Surrogate-model predictions

crystal & case & theory & migration barrier [eV] \\
\hline
4H-SiC & Cd_Si–V_Si complex [+2] & ML-r2SCAN & 4.44 \\